## film of Ir$_{3}$Pb on amorphous Al$_{2}$O$_{3}$, with 7 interfacial O atoms per nm²
ML-r²SCAN results
remark: a learned potential made the glass; this method failed a lab check
effective work function: 5.50 eV

## film of largely disordered HfTi on amorphous HfO$_{2}$, with 2 interfacial O atoms per nm²
ML-r²SCAN results
remark: a learned potential made the glass; this method failed a lab check
effective work function: 3.56 eV

## film of Ru$_{3}$Os on amorphous ZrO$_{2}$, with 2 interfacial O atoms per nm²
ML-r²SCAN results
remark: a learned potential made the glass; this method failed a lab check
effective work function: 4.65 eV

## film of Ni$_{3}$Ir on amorphous ZrO$_{2}$
ML-r²SCAN results
remark: a learned potential made the glass; this method failed a lab check
effective work function: 4.46 eV

## film of Mo$_{3}$V on amorphous SiO$_{2}$
ML-r²SCAN results
remark: a learned potential made the glass; this method failed a lab check
effective work function: 3.99 eV

## film of crystalline Ru$_{3}$Ni on amorphous HfO$_{2}$, with 4.5 interfacial O atoms per nm²
ML-r²SCAN results
remark: a learned potential made the glass; this method failed a lab check
effective work function: 5.07 eV

## film of BaCd on amorphous HfO$_{2}$
ML-r²SCAN results
remark: a learned potential made the glass; this method failed a lab check
effective work function: 3.25 eV

## Mo3Ag on amorphous Al2O3
ML-r²SCAN results
remark: a learned potential made the glass; this method failed a lab check
effective work function: 3.99 eV

## film of crystalline MoNbN$_{2}$ on amorphous Al$_{2}$O$_{3}$
ML-r²SCAN results
remark: a learned potential made the glass; this method failed a lab check
effective work function: 3.57 eV

## film of Ba$_{3}$Ni on amorphous HfO$_{2}$, with 2 interfacial O atoms per nm²
ML-r²SCAN results
remark: a learned potential made the glass; this method failed a lab check
effective work function: 3.26 eV

## film of TlSi on amorphous ZrO$_{2}$
ML-r²SCAN results
remark: a learned potential made the glass; this method failed a lab check
effective work function: 3.96 eV

## film of largely disordered Pt$_{3}$Zr on amorphous ZrO$_{2}$
ML-r²SCAN results
remark: a learned potential made the glass; this method failed a lab check
effective work function: 4.28 eV